Estimates, from a fitted model

Product: BaPuS3
ML-estimated formation enthalpy: -2.16 eV/atom